ML estimates for possibly hypothetical materials.

## aluminium, La at infinite dilution
ML-r2SCAN results
dissolution energy from the elemental solute: 0.45 eV

## Pd5Sb3 in C2/c
ML-r2SCAN results
shear modulus G: 26.0 GPa

## BaxPb1−xHfO3 (x = 0.5)/PbTiO3 heterojunction, pseudomorphic on NdScO3(001)
an ML model of a dielectric-dependent hybrid + SOC results
remark: this method failed a lab check
conduction band discontinuity ΔEc (positive if higher in the second layer): -1.21 eV

## largely disordered AgNb on amorphous ZrO2
ML-r2SCAN results
remark: a learned potential made the glass; this method failed a lab check
WF_eff: 3.76 eV